| compound | space group | method | ε1 at 633 nm |
|---|---|---|---|
| Ti-Ru-Al compound Ti4Ru5Al | P4/mmm | ML-r2SCAN | 23.5 |